Output of a DFT surrogate for real and hypothetical materials (not calculations)

ML-DFT-PBEsol gives Ba4GeBi (space group No. 15) a room-temperature resistivity of 133 μΩ·cm. ML-r²SCAN on a learned potential's paths predicts that V_Zr migration in Zr3SiO8 (space group No. 215) (ion charge: 2, path: the easiest) has a migration energy ΔE_m of 3.1 eV. ML-DFT-r2SCAN predicts that the a-ZrO2/La3Mg interface, interfacial oxygen 4.5 nm⁻² (remark: a learned potential made the glass; this method failed a lab check) has a metal gate effective work function of 3.5 eV. ML-HSE06 + SOC predicts that Si1−xGex (x = 0.84375)/Ge, strained to Si0.75Ge0.25 (001) (remark: this method failed a lab check) has a valence band offset ΔE_v (positive if lower in Ge) of -0.2 eV.